Estimates only: a machine-learned model predicted what each named method would give, and no value below is a calculation or measurement. Some random noise has been added.

The segregation energy that ML-estimated r2SCAN assigns to interstitial Ni at the plane of contact between VGe2 and Si(111) (remark: an idealized interface) is about -1.5 eV.
For Cr on Si(001) with a single W interstitial at the interface (remark: an idealized interface), the ML-estimated r2SCAN best-site segregation energy (interface minus semiconductor interior) is -2.4 eV.
For the interface segregation energy (referenced to the dopant inside the semiconductor, negative if the best interface site attracts it) of W at an interstitial site sitting between the CoSi2 film and the Ge(111) surface (remark: an idealized interface), ML-estimated r2SCAN yields -3.87 eV.
For the segregation energy (final minus initial energy as the dopant leaves the semiconductor interior for the best interface site) for the Ag_i defect at the plane of contact between NiB and Si(001) (remark: an idealized interface), the ML-estimated r2SCAN value is -2.4 eV.
The segregation energy (best interface site versus semiconductor bulk, negative values favour pile-up) for Mg on the Si sublattice where LaSi meets SiGe(001) (remark: an idealized interface), according to ML-estimated r2SCAN, is about -1.71 eV.
Modelling substitutional P on the Si site located at the Si(110)/Cu boundary (remark: an idealized interface) with ML-estimated r2SCAN, one finds that the dopant segregation energy is -1.04 eV.
Our ML-estimated r2SCAN estimate of the segregation energy (minimum dopant energy over interface sites minus its energy within the semiconductor) for an interstitial Li atom at the boundary between Si(001) and a film of Lu5Si3 (relaxed from COD 7222809) (remark: an idealized interface) is -0.5 eV.
Turning to a substitutional Ga atom at the boundary between SiGe(001) and a film of V3Si (A15) (remark: an idealized interface), the ML-estimated r2SCAN interfacial dopant segregation energy amounts to -1.10 eV.
For a system consisting of an interface between Zr2Ag and Si(001) containing one In atom in place of a host Si atom (remark: an idealized interface), the ML-estimated r2SCAN bulk-to-interface segregation energy is -1.7 eV.
For an interstitial Ru atom at the interface between Sc5Si3 and Si(111) (remark: an idealized interface), the ML-estimated r2SCAN dopant segregation energy (best interface site relative to the semiconductor interior, negative if the interface is preferred) is -3.4 eV.
Based on ML-estimated r2SCAN, the best-site segregation energy (interface minus semiconductor interior) for substitutional Zn at the buried interface of NiSi2-covered Ge(110) (remark: an idealized interface) is estimated at about -0.6 eV.
The value we adopt for the ML-estimated r2SCAN energy of segregation (dopant at the optimal interface site minus dopant in the semiconductor) of an interface between Pb and Si(001) containing N at an interstitial site (remark: an idealized interface) is -1.7 eV.
Using ML-estimated r2SCAN, we find that the bulk-to-interface transfer energy (dopant energy at the best interface site minus that in the semiconductor) for Al substituting for Si at the interface between SrSi and Si(110) (remark: an idealized interface) is -1.9 eV.
Modelling an interface between Pt5Ga3 and Si(001) containing an extra Na atom between lattice sites (remark: an idealized interface) with ML-estimated r2SCAN, one finds that the interfacial segregation energy (energy at the preferred interface site, taking the semiconductor interior as zero) is -1.7 eV.
Within ML-estimated r2SCAN, the segregation energy (final minus initial energy as the dopant leaves the semiconductor interior for the best interface site) for one S atom in an interstitial position located at the Ge(110)/PtSi boundary (remark: an idealized interface) comes to -1.08 eV.
